{"formula": "Y6Nb4In3Ru3C6", "sg": "No. 123", "xc": "ML-r2SCAN meta-GGA", "electrical resistivity at 300 K [μΩ-cm]": 51}